Rough figures, taken from calculations and perturbed at random

Compound	Space group	System	Functional	Remark	Result
C	Fd-3m	P_C-S_C complex	approximate HSE06	-	binding energy (positive if they attract) (P_C(0) + S_C(-1) + e⁻ → P_C–S_C(-2)) 2.17 eV
theta-Al2O3	C2/m	interstitial H beside N substituting for O	approximate HSE06	-	transition level above valence band (0/-2) 6.5 eV
bixbyite Y2O3	-	interstitial Cl atoms, q = -1	approximate r2SCAN	-	activation energy for migration (in all three dimensions) 1.85 eV
2H-WS2	P63/mmc	vacant W site beside C on the S site	approximate HSE06	-	energy released by the reaction C_S(0) + v_W(-1) → C_S–v_W(-1) 1.38 eV
zinc-blende ZnS	-	1NN complex of a vacancy left by a missing S atom with interstitial H	approximate HSE06	-	binding energy (positive if they attract) (v_S(+2) + H_i(+1) → v_S–H_i(+3)) -0.5 eV
m-HfO2	-	Sr_Hf-W_Hf complex	approximate HSE06	-	transition level for 0/-1 relative to the VBM 3.05 eV
wurtzite BeO	P63mc	complex of fluorine in place of one oxygen atom and lithium substituting for beryllium	approximate HSE06	-	pair binding energy (F_O(+1) + Li_Be(-1) → F_O–Li_Be(0)) 1.51 eV
SnO	-	S_O + V_O complex in the +2 charge state, tetragonal	approximate r2SCAN	-	diffusion barrier (within the (0 0 1) plane) 1.04 eV
4H-SiC	P63mc	extra, interstitial carbon atom	approximate HSE06	-	thermodynamic +1/0 level above the valence band 1.58 eV
wurtzite GaN	P63mc	Cd on Ga's site next to a vacancy of Ga	approximate HSE06	Cd_Ga–v_Ga(-4) may not be converged; Cd_Ga–v_Ga can rearrange into a lower defect	binding energy (positive if they attract) (Fermi level at the conduction band's bottom) -1.01 eV
rutile SnO2	-	Al on Sn's site next to In on Sn's site	approximate HSE06	Al_Sn–In_Sn(+2) can rearrange into a lower defect; the host may rearrange around Al_Sn–In_Sn(+2); the host may rearrange around Al_Sn–In_Sn(+1)	+2/+1 charge-state transition energy above the VBM -0.27 eV
zircon, ZrSiO4	-	P atom occupying a Si site next to a vacant O site	approximate HSE06	-	binding energy (positive if they attract) (P_Si(+1) + v_O(0) → P_Si–v_O(+1)) 0.96 eV
rhombohedral perovskite LaAlO3	-	Mg on Al's site next to a vacancy of La	approximate HSE06	-	ε(-3/-4) above the valence band maximum 1.5 eV
rutile TiO2	-	Al on Ti's site next to F on O's site	approximate HSE06	sensitive to the host's soft mode	E_B (neutral) 2.19 eV
cubic BN	-	nearest-neighbor pair of a H atom at an interstitial site and a H interstitial	approximate HSE06	-	binding energy (positive if they attract) (H_i(+1) + H_i(+1) → H_i–H_i(+2)) -0.2 eV
In2O3	-	S_i [+2], bixbyite	approximate HSE06	-	long-range migration barrier (in all three dimensions) 1.33 eV
La2O3	P-3m1	interstitial Zn atom in the 0 charge state, hexagonal	approximate r2SCAN	-	migration barrier (within the (0 0 1) plane) 0.64 eV
beta-Ga2O3	-	nearest-neighbor pair of a zinc atom occupying a gallium site and zinc at a gallium site	approximate HSE06	the host may rearrange around Zn_Ga–Zn_Ga(+1)	E(+1/0) − E_VBM 0.98 eV
cubic Sc2O3	-	nearest-neighbour pair of the O vacancy and H at an interstitial site	approximate HSE06	the atom fills the vacancy	binding energy (positive if they attract) (v_O(+1) + H_i(-1) → v_O–H_i(0)) 1.06 eV
silicon	-	nearest-neighbor pair of an extra, interstitial N atom and a Bi atom occupying a Si site	approximate HSE06	-	binding energy at E_F = the conduction band's bottom 1.24 eV
alpha-quartz SiO2	P3221	Sn on Si's site next to interstitial K	approximate HSE06	-	binding energy at E_F = the valence band's top 0.25 eV
LiTaO3	R3c	migration of interstitial F, rhombohedral, charge -1	approximate HSE06	-	hopping barrier for long-range diffusion (in all three dimensions) 0.46 eV
zinc-blende GaAs	-	B occupying one Ga site as a nearest neighbour of one Be atom in place of a host Ga atom	approximate HSE06	-	complex binding energy with E_F at mid-gap -0.09 eV
ZnTe	F-43m	Sc migration by the vacancy mechanism, zinc-blende, on Zn's site, paired with a vacancy of Zn, charge -1	approximate r2SCAN	-	migration energy (in all three dimensions) 1.16 eV
HfZrO4	Pc	Ti_Hf-H_i complex, an ordered alloy	approximate HSE06	-	0/-2 level, VBM-referenced 4.52 eV
monoclinic ZrO2	-	Nb on Zr's site next to interstitial F	approximate HSE06	Nb_Zr–F_i can rearrange into a lower defect; F_i can rearrange into a lower defect	binding energy (positive if they attract) (Nb_Zr(+1) + F_i(-1) → Nb_Zr–F_i(0)) 0.73 eV
rutile GeO2	-	gallium atom occupying a germanium site paired with a vacant oxygen site	approximate HSE06	-	transition level above valence band (+1/-1) 3.67 eV
wurtzite ZnO	P63mc	nearest-neighbor pair of Na at a Zn site and Na replacing a Zn atom	approximate HSE06	a level of Na_Zn may be missing	stabilization energy of the pair in Na_Zn(-1) + Na_Zn(-1) + h⁺ → Na_Zn–Na_Zn(-1) 0.58 eV
zinc-blende SiGe	-	nearest-neighbour pair of P on the Ge sublattice and the Sn-on-Ge substitution, an ordered alloy	approximate HSE06	P_Ge–Sn_Ge(+1) can rearrange into a lower defect; Sn_Ge(0) can rearrange into a lower defect	Fermi-level-dependent binding energy at the valence band's top 0.26 eV
hafnon, HfSiO4	-	one La atom in place of a host Hf atom directly beside La at a site normally held by Hf	approximate HSE06	-	ε(+1/0) above the valence band maximum -0.23 eV
Si3N4	P63/m	Au in interstitial configuration [+1], β-phase	approximate r2SCAN	-	hopping barrier for long-range diffusion (along [0 0 1]) 0.21 eV
wurtzite AlN	P63mc	complex of a C_N substitution and the nitrogen vacancy	approximate HSE06	-	binding energy of the complex formed via C_N(0) + v_N(+1) → C_N–v_N(+1) 0.66 eV